Crystal & Symmetry & Method & Reflectivity at 650 nm [%] \\
\hline
monoclinic Gd$_{15}$Ti$_6$Nb$_{15}$NiP$_{20}$ & P2/m, no. 10 & ML-r2SCAN meta-GGA & 50.1 \\
tetragonal La$_5$Sc$_4$Ga$_4$ & I4/m, no. 87 & ML-r2SCAN meta-GGA & 56.0 \\
ZrAs2Zn2 & Cmcm & ML-r2SCAN meta-GGA & 50.3 \\
VMn3Ni4 & I4/mmm & ML-r2SCAN meta-GGA & 60.1 \\
monoclinic Al$_{17}$Ag$_4$Pt$_3$Rh$_3$ & C2/m, no. 12 & ML-r2SCAN meta-GGA & 54.7 \\
Pt2NbBi & P4/mmm & ML-r2SCAN meta-GGA & 59.3 \\
monoclinic La$_2$Pt$_2$In$_3$ & C2/m, no. 12 & ML-r2SCAN meta-GGA & 58.9 \\
orthorhombic CuPt$_2$Al$_2$ & Pmmn, no. 59 & ML-r2SCAN meta-GGA & 70.9 \\
orthorhombic Sr$_2$LuGa$_2$Ge$_2$ & Immm, no. 71 & ML-r2SCAN meta-GGA & 42.7 \\
monoclinic Si$_3$Ni$_7$ & C2/m, no. 12 & ML-r2SCAN meta-GGA & 58.1 \\
orthorhombic Zr$_6$MnIr$_5$ & Cmmm, no. 65 & ML-r2SCAN meta-GGA & 55.8 \\
Ca3Fe4Ga4 & I-43m & ML-r2SCAN meta-GGA & 55.9 \\
tetragonal SrVP & P4/nmm, no. 129 & ML-r2SCAN meta-GGA & 38.2 \\
tetragonal Fe$_7$Bi$_{14}$Sb$_2$Ru & P$\bar{4}$m2, no. 115 & ML-r2SCAN+rVV10 & 60.7 \\
tetragonal Y$_2$PdCo$_3$Ga$_4$ & P$\bar{4}$m2, no. 115 & ML-r2SCAN meta-GGA & 58.0 \\
ScZr16Si7 & I422 & ML-r2SCAN meta-GGA & 52.1 \\
orthorhombic Zr$_{20}$TaSb$_{12}$Au$_3$ & Immm, no. 71 & ML-r2SCAN meta-GGA & 52.5 \\
orthorhombic MoSZn$_3$ & Cmcm, no. 63 & ML-r2SCAN meta-GGA & 45.2 \\
hexagonal MgTi$_3$HgPd$_3$O$_8$ & P6$_3$/mmc, no. 194 & ML-r2SCAN+U & 32.4 \\
tetragonal ZrAuIn$_3$ & I4mm, no. 107 & ML-r2SCAN meta-GGA & 59.3 \\
monoclinic Ca$_2$Au$_2$Ag$_3$ & P2/m, no. 10 & ML-r2SCAN meta-GGA & 68.0 \\
hexagonal Ti$_3$Pt$_2$Si$_3$ & P$\bar{6}$m2, no. 187 & ML-r2SCAN meta-GGA & 53.7 \\
rhombohedral Ti$_4$Pd$_2$Zn & R$\bar{3}$m, no. 166 & ML-r2SCAN meta-GGA & 55.1 \\
tetragonal ZrTe & P4/nmm, no. 129 & ML-r2SCAN+rVV10 & 44.4 \\
tetragonal Mg$_2$Rh$_5$InB$_2$ & P4/mbm, no. 127 & ML-r2SCAN meta-GGA & 50.6 \\
monoclinic Hf$_2$Ni$_6$Ir & C2/m, no. 12 & ML-r2SCAN meta-GGA & 61.5 \\
orthorhombic La$_5$As$_4$Te & Immm, no. 71 & ML-r2SCAN+rVV10 & 33.6 \\
BiPd2Au3 & P-3m1 & ML-r2SCAN meta-GGA & 63.5 \\
tetragonal AuTa$_8$ & I4/mmm, no. 139 & ML-r2SCAN meta-GGA & 62.3 \\
LaZn3 & R-3m & ML-r2SCAN meta-GGA & 65.3 \\
Mg2GeIn & P4/mmm & ML-r2SCAN meta-GGA & 67.0 \\
orthorhombic Tb$_6$Ni$_2$Sn & Immm, no. 71 & ML-r2SCAN meta-GGA & 53.5 \\